Estimates from a network trained on simulations for known or invented materials.

Na(110) contact on Sr2NI(0001) by ML-r2SCAN+rVV10 with HSE06 band edges (remark: this method failed a lab check) -> electron barrier 0.46 eV
Fd-3m Pd13Te3(110) on P3121 Te(10-10) by ML-r2SCAN+rVV10 with HSE06 band edges (remark: this method failed a lab check) -> electron barrier 0.33 eV
LaS(100) contact on Bi12GeO20(110) by ML-r2SCAN+rVV10 with HSE06 band edges (remark: this method failed a lab check) -> electron barrier 0.31 eV
LaRh2(100) contact on ZnSnF6(01-12) by ML-r2SCAN+rVV10 with HSE06 band edges (remark: this method failed a lab check) -> electron barrier 0.15 eV
I4/mcm Hf2Ge(101) on Pnma GdGaO3(100) by ML-r2SCAN+rVV10 with HSE06 band edges (remark: this method failed a lab check; 4f levels left out) -> electron barrier 1.69 eV
Pnma Nb2C(100) on Fm-3m CaS(100) by ML-r2SCAN+rVV10 with HSE06 band edges (remark: this method failed a lab check) -> electron barrier 0.44 eV
Co2MnGa(100) contact on Na2S(110), fit 3 by ML-r2SCAN+rVV10 with HSE06 band edges (remark: this method failed a lab check) -> electron barrier 0.52 eV
R-3m LiPb(10-11) on Pbcn AlTaO4(010) by ML-r2SCAN+rVV10 with HSE06 band edges (remark: this method failed a lab check) -> electron barrier 0.50 eV
PrMg2(110) contact on SrCuAs(10-10) by ML-r2SCAN+rVV10 with HSE06 band edges (remark: this method failed a lab check; 4f levels left out) -> electron barrier 0.52 eV
ScPd3(100) contact on BeO(10-10) by ML-r2SCAN+rVV10 with HSE06 band edges (remark: this method failed a lab check) -> electron barrier 5.02 eV
PdGe(011) contact on SrO(100) by ML-r2SCAN+rVV10 with HSE06 band edges (remark: this method failed a lab check) -> electron barrier 1.97 eV
CoSi2(110) contact on monoclinic Ga2O3(100) by ML-r2SCAN+rVV10 with HSE06 band edges (remark: this method failed a lab check) -> electron barrier 0.36 eV
MoP(10-11) contact on hexagonal CdSe(10-10) by ML-r2SCAN+rVV10 with HSE06 band edges (remark: this method failed a lab check) -> electron barrier 0.04 eV
Ta5Si3(101) contact on Si2N2O(110) by ML-r2SCAN+rVV10 with HSE06 band edges (remark: this method failed a lab check) -> electron barrier 3.66 eV
Sc2C(01-11) contact on BaCu2Se2(100) by ML-r2SCAN+rVV10 with HSE06 band edges (remark: this method failed a lab check) -> electron barrier 0.47 eV
Bi(0001) contact on SiSe2(010) by ML-r2SCAN+rVV10 with HSE06 band edges (remark: this method failed a lab check) -> electron barrier 0.47 eV
YCu5(10-10) contact on AlPO4(0001) by ML-r2SCAN+rVV10 with HSE06 band edges (remark: this method failed a lab check) -> electron barrier 2.45 eV
Au(100) contact on LaCuO2(01-12) by ML-r2SCAN+rVV10 with HSE06 band edges (remark: this method failed a lab check) -> electron barrier 2.15 eV
Fm-3m NdTe(100) on Pnma YAlO3(001), fit 3 by ML-r2SCAN+rVV10 with HSE06 band edges (remark: this method failed a lab check; 4f levels left out) -> electron barrier 2.66 eV
Cu2SnTe3(010) contact on Ta2O5(100) by ML-r2SCAN+rVV10 with HSE06 band edges (remark: this method failed a lab check) -> electron barrier 0.54 eV
Ag(100) contact on NaErS2(10-14) by ML-r2SCAN+rVV10 with HSE06 band edges (remark: this method failed a lab check; 4f levels left out) -> electron barrier 0.79 eV
TaSi2(0001) contact on CaMg2Sb2(0001), fit 3 by ML-r2SCAN+rVV10 with HSE06 band edges (remark: this method failed a lab check) -> electron barrier 0.57 eV
PdTe(10-10) contact on NdGaO3(110) by ML-r2SCAN+rVV10 with HSE06 band edges (remark: this method failed a lab check; 4f levels left out) -> electron barrier 2.62 eV
Ag(100) contact on CaSc2O4(100) by ML-r2SCAN+rVV10 with HSE06 band edges (remark: this method failed a lab check) -> electron barrier 2.67 eV
PtSe2(0001) contact on P2O5(100) by ML-r2SCAN+rVV10 with HSE06 band edges (remark: this method failed a lab check) -> electron barrier 1.34 eV
Hf2Si(101) contact on Ca3SiO(110) by ML-r2SCAN+rVV10 with HSE06 band edges (remark: this method failed a lab check) -> electron barrier 0.60 eV
Pd3S(001) contact on AgCd2GaS4(100) by ML-r2SCAN+rVV10 with HSE06 band edges (remark: this method failed a lab check) -> electron barrier 0.86 eV
ZrB2(10-11) contact on NiBr2(0001) by ML-r2SCAN+rVV10 with HSE06 band edges (remark: this method failed a lab check) -> electron barrier 0.95 eV
NdCd(100) contact on cubic ZnS(110) by ML-r2SCAN+rVV10 with HSE06 band edges (remark: this method failed a lab check; 4f levels left out) -> electron barrier 1.05 eV
Ta(110) contact on tetragonal MoO3(001) by ML-r2SCAN+rVV10 with HSE06 band edges (remark: this method failed a lab check) -> electron barrier -0.82 eV
P4/mbm Hf3Si2(111) on F-43m BeS(100) by ML-r2SCAN+rVV10 with HSE06 band edges (remark: this method failed a lab check) -> electron barrier 1.39 eV
Nb(111) contact on Cu2HgSiS4(110) by ML-r2SCAN+rVV10 with HSE06 band edges (remark: this method failed a lab check) -> electron barrier 0.64 eV